## melt-quenched amorphous (Bi₂O₃)₀.₃₁₆(ZrO₂)₀.₅₉₂(TiO₂)₀.₀₉₂
ML-r²SCAN results
remark: a learned potential made the glass
dielectric constant κ (static): 25

## amorphous Ti60Ta21La19 oxynitride with 32% N
ML-r²SCAN results
remark: a learned potential made the glass
dielectric constant κ (static): 30

## amorphous Hf40Sc40La20 oxide
ML-r²SCAN results
remark: a learned potential made the glass
dielectric constant κ (static): 21

## melt-quenched amorphous Ge₁₉Sb₁₃Te₆₈
ML-r²SCAN results
remark: a learned potential made the glass
dielectric constant κ (static): 35

## melt-quenched amorphous (ZnO)₀.₇₇₃(GeO₂)₀.₁₉₆(In₂O₃)₀.₀₃₁
ML-r²SCAN results
remark: a learned potential made the glass
dielectric constant κ (static): 12

## melt-quenched amorphous (SiO₂)₀.₈₁₇(Y₂O₃)₀.₁₀₇(B₂O₃)₀.₀₇₇
ML-r²SCAN results
remark: a learned potential made the glass
dielectric constant κ (static): 5.8

## melt-quenched amorphous (ZnO)₀.₇₃₄(Ga₂O₃)₀.₁₈₃(MgO)₀.₀₈₃
ML-r²SCAN results
remark: a learned potential made the glass
dielectric constant κ (static): 12

## amorphous Mo50Ge35Y15 oxide
ML-r²SCAN results
remark: a learned potential made the glass
dielectric constant κ (static): 10

## amorphous H46B24N20C10 at 2.376 g/cm³
ML-r²SCAN results
remark: a learned potential made the glass
dielectric constant κ (static): 6.5

## amorphous W8Se92
ML-r²SCAN results
remark: a learned potential made the glass
dielectric constant κ (static): 9

## melt-quenched amorphous Al₆₉Ir₁₅H₁₆ (2.247 g/cm3)
ML-r²SCAN results
remark: a learned potential made the glass
dielectric constant κ (static): 15

## amorphous Si54Ge16S30
ML-r²SCAN results
remark: a learned potential made the glass
dielectric constant κ (static): 12

## melt-quenched amorphous (B₂O₃)₀.₃₆₄(Y₂O₃)₀.₃₃₁(SiO₂)₀.₃₀₅
ML-r²SCAN results
remark: a learned potential made the glass
dielectric constant κ (static): 10

## amorphous Ge58Ta42 oxide
ML-r²SCAN results
remark: a learned potential made the glass
dielectric constant κ (static): 10

## melt-quenched amorphous (Al₂O₃)₀.₇₀₉(BaO)₀.₂₉₁
ML-r²SCAN results
remark: a learned potential made the glass
dielectric constant κ (static): 9

## melt-quenched amorphous Ge₁₈Sb₂₆Te₃₄Se₂₂
ML-r²SCAN results
remark: a learned potential made the glass
dielectric constant κ (static): 33

## amorphous Ge42As18Te15S25
ML-r²SCAN results
remark: a learned potential made the glass
dielectric constant κ (static): 20

## amorphous Ta64La26Ge10 oxide
ML-r²SCAN results
remark: a learned potential made the glass
dielectric constant κ (static): 19

## melt-quenched amorphous (Ga₂O₃)₀.₆₅₇(Y₂O₃)₀.₂₄₈(GeO₂)₀.₀₉₅
ML-r²SCAN results
remark: a learned potential made the glass
dielectric constant κ (static): 13

## melt-quenched amorphous Si₀.₄₄Hf₀.₂₁Y₀.₂₁Al₀.₁₄O₀.₇₃N₀.₇₃
ML-r²SCAN results
remark: a learned potential made the glass
dielectric constant κ (static): 14

## melt-quenched amorphous (HfO₂)₀.₄₅₉(Ta₂O₅)₀.₂₁₆(Al₂O₃)₀.₁₃₅(ZrO₂)₀.₁₈₉
ML-r²SCAN results
remark: a learned potential made the glass
dielectric constant κ (static): 17

## melt-quenched amorphous (Nb₂O₅)₀.₈₁(Al₂O₃)₀.₁₉
ML-r²SCAN results
remark: a learned potential made the glass
dielectric constant κ (static): 19

## melt-quenched amorphous Al₀.₆₉Si₀.₃₁O₀.₇₇₆N₀.₅₈₆
ML-r²SCAN results
remark: a learned potential made the glass
dielectric constant κ (static): 9

## amorphous Zn38Se31Ga19Sn12 oxide
ML-r²SCAN results
remark: a learned potential made the glass
dielectric constant κ (static): 11